Estimates, from a fitted model

For each compound: ML-estimated band gap [eV]; ML-estimated enthalpy of formation [eV/atom]
TlNbSe2O7 is 3.64, -1.53
Ca3BiC is 0.73, -0.67
Mg3In6Pb2Se16 is 1.76, -0.78
Mn0.096Nd0.864BiO3 is 2.21, -2.40
Nd2GdI3NCl3 is 2.98, -2.13
Al0.8Ga1.2Te3 is 1.29, -0.60
Ga2Bi3Te7Cl is 0.56, -0.38
P2S0.1Se2.9 (P21/c, no. 14) is 2.35, -0.14